Approximate values: calculated results with some random noise added.

With exchange and correlation described by approximate r2SCAN (Ansatz, mesh ang: 32), the segregation energy per defect for the Σ3(111) GB in Co with interstitial N at site 1 in a 4× supercell is about -0.4 eV.
Our approximate DFT-r2SCAN estimate of the segregation energy per defect for a Σ13(134) grain boundary in Ir with C in hole 3 and F for its roomy atom and O for its tight atom is -1.6 eV.
We consider a (11-24) grain boundary in Ru, second form, with its roomy atom taken out and its tight atom taken out, for which the approximate r2SCAN (Ansatz, on a learned potential's structure, mesh ang: 32) segregation energy per defect is -1.50 eV.
Our approximate DFT-r2SCAN estimate of the segregation energy per defect for a Σ13(320) grain boundary in Mo (second structure) with C at interstitial site 2 is about -2.39 eV.
In the case of the W Σ13(510) GB + P_i (site 3), the segregation energy per defect from approximate r2SCAN (VASP, on a learned potential's structure, cutoff ev: 450, mesh ang: 32, semicore: True) is -2.13 eV.
The short answer is that the approximate DFT-r2SCAN segregation energy per defect for a Σ11(113) grain boundary in Cu with its tight atom taken out, in a 2-fold cell is about -0.19 eV.
The approximate HSE06 (VASP, on a learned potential's structure, coarse mesh) data give the segregation energy per defect for a Σ7(123) grain boundary in W with H in hole 2 as about -1.08 eV.
For the segregation energy per defect for a Σ13(320) boundary in rhodium with sulfur occupying interstice 1 and with silicon and phosphorus replacing the host atoms at the loose and tight sites respectively, the approximate r2SCAN (Ansatz, on a learned potential's structure, coarse mesh) value is about -0.7 eV.
For a Σ9(221) grain boundary in Cu with substitutional S at the loose site (2-fold supercell), the segregation energy per defect expected from approximate r2SCAN (VASP, on a learned potential's structure, cutoff ev: 450, mesh ang: 32) is -0.61 eV.
For a Σ17(410) grain boundary in Cu with C in hole 1 and C in hole 2 and C in hole 3 and C for its roomy atom, the approximate DFT-r2SCAN segregation energy per defect is -0.7 eV.
For a system consisting of a (10-11) GB in ruthenium decorated with C in void 3, in a supercell 2 times the size of the base cell, the approximate r2SCAN (VASP, on a learned potential's structure, cutoff ev: 450, mesh ang: 32, semicore: True) segregation energy per defect is -0.20 eV.
Next is a Σ27(115) grain boundary in Cu with substitutional S at the loose site (2-fold supercell), where approximate r2SCAN (Ansatz, on a learned potential's structure, mesh ang: 15) puts the segregation energy per defect at about -0.6 eV.
If approximate r2SCAN (Ansatz, relaxing) is used for the Co Σ11(113) grain boundary with N at interstitial site 1 and Si substituted at the tight site (2-fold supercell), the resulting segregation energy per defect is 0.1 eV.
The approximate DFT-r2SCAN value of the segregation energy per defect for a Σ5(310) grain boundary in W with its tight atom taken out is -3.81 eV.
The approximate DFT-r2SCAN segregation energy per defect for Co Σ11(113) with N_i at GB site 1 is -0.30 eV.
For the segregation energy per defect of a Σ19(116) grain boundary in Rh with H in hole 1 and S in hole 3 and H for its roomy atom and P for its tight atom, approximate DFT-r2SCAN yields about -0.3 eV.
What does approximate r2SCAN (Ansatz, relaxing) give for the segregation energy per defect of a Σ13(320) grain boundary in Mo, second form, with S for its roomy atom and S for its tight atom? -2.5 eV.
